Surrogate-model predictions

monoclinic HfO2, Fe_Hf-Nb_Hf complex by ML-HSE06 (remark: shallow levels aren't counted) => transition level above valence band (-1/-2) 4.29 eV